cubic ZrOS (110) contacted by cubic TaC (100)
functional: ML-r²SCAN+rVV10 with HSE06 band edges
remark: this method failed a lab check
n-type SBH: 0.84 eV

SnCuP2O7 (space group P-1)
functional: ML-r2SCAN
effective mass (holes): 9.5 m₀